ML estimates for known or invented materials

| Compound | Space group | Method | Reflectance (550 nm) [%] |
|---|---|---|---|
| Mn2O2Se | I4/mmm | ML-r2SCAN meta-GGA | 62 |
| Sc4MoSb2Te | P2/m | ML-r2SCAN+rVV10 | 45 |
| Ag5In3Sc2 | C2 | ML-r2SCAN meta-GGA | 58 |
| CaSr2Si | P4/mmm | ML-r2SCAN meta-GGA | 45 |
| Ra2AlH6 | Fm-3m | ML-r2SCAN meta-GGA | 9 |
| AlPt2Sb | P4/mmm | ML-r2SCAN meta-GGA | 62 |
| ZnAlHf2 | P4mm | ML-r2SCAN meta-GGA | 51 |
| In3Ga12Al | P4/mmm | ML-r2SCAN meta-GGA | 89 |